Approximate values from a learned model for known or invented materials (not simulated directly)

When Pnma YF3(101) on I-42d AgAlS2(101) is calculated with ML-r2SCAN+rVV10 with HSE06 band edges, the valence offset (film less substrate) is -5.21 eV.
When cubic GaAs(110)/cubic GaAs(100) is calculated with ML-r2SCAN+rVV10 with HSE06 band edges, the valence offset (film less substrate) is -0.02 eV.